Values estimated by a neural network for known or invented materials (not calculations):

ML-r2SCAN+rVV10 gives amorphous Zn35Mo34La31 oxide (remark: a learned potential made the glass) a ΔEf of -2.61 eV/atom.
ML-r2SCAN predicts that a neutral Tl vacancy (V_{Tl}) in orthorhombic LaAuTl2 (Cmcm, orthorhombic) (Tl-rich) has an energy of formation of 0.66 eV.